Compound  Space group  Functional  Lightness (L*)
Al7Zr18N12  Pnnm  ML-DFT-r2SCAN  77.8
In₇Ni₁₆As₁₂Pd₄Au  P4̄m2  ML-DFT-r2SCAN  77.7
BaMg₄Si₂  Cmmm  ML-DFT-r2SCAN  80.4
Sc₃SnPt  Pm3̄m  ML-DFT-r2SCAN  74.2